Estimated by a model fitted to DFT

{"compound": "Pm-3n V3Si(110) on P63/mmc TiSe(10-10)", "method": "ML-estimated r²SCAN+rVV10", "work of separation [J/m²]": 3.08}
{"compound": "Pm-3m TbHg(100) on I4/mcm Fe2B(001)", "method": "ML-estimated r²SCAN+rVV10", "work of separation [J/m²]": 4.14}
{"compound": "ThNi2(0001) (P6/mmm) on top of CrSb(0001) (P63/mmc)", "method": "ML-estimated r²SCAN+rVV10", "work of separation [J/m²]": 4.42}
{"compound": "BeO2H2(011) (P212121) on top of Ba3TiS5(001) (I4/mcm)", "method": "ML-estimated r²SCAN+rVV10", "work of separation [J/m²]": 0.8}
{"compound": "C2/m MnPS3(001) on I-42d MgGeP2(100)", "method": "ML-estimated r²SCAN+rVV10", "work of separation [J/m²]": 0.23}
{"compound": "Im-3m Fe(110) on P6/mmm BaAg5(10-10)", "method": "ML-estimated r²SCAN+rVV10", "work of separation [J/m²]": 2.41}
{"compound": "K(110)–rock salt-type LiF(110) interface", "method": "ML-estimated r²SCAN+rVV10", "remark": "this method failed a lab check: a work of adhesion's change between two substrates", "work of separation [J/m²]": 0.32}
{"compound": "La(0001) (P63/mmc) on top of CdCl2(0001) (R-3m)", "method": "ML-estimated r²SCAN+rVV10", "remark": "this method failed a lab check: work of separation", "work of separation [J/m²]": 0.85}
{"compound": "Fd-3m Mg2GeO4(110) on Pnma YScO3(001)", "method": "ML-estimated r²SCAN+rVV10", "work of separation [J/m²]": 2.84}
{"compound": "CoAl(110) on MoC(10−11) (tungsten carbide structure)", "method": "ML-estimated r²SCAN+rVV10", "remark": "this method has passed no lab check, and failed one on pairs that react", "work of separation [J/m²]": 3.7}
{"compound": "P4/mbm Nb3Si2(110) on Pnma Ca3SiO(100)", "method": "ML-estimated r²SCAN+rVV10", "remark": "this method failed a lab check: work of separation", "work of separation [J/m²]": 2.01}
{"compound": "Hf2S(10-12) (P63/mmc) on top of GeTe(11-20) (R3m)", "method": "ML-estimated r²SCAN+rVV10", "remark": "this method failed a lab check: work of separation", "work of separation [J/m²]": 2.58}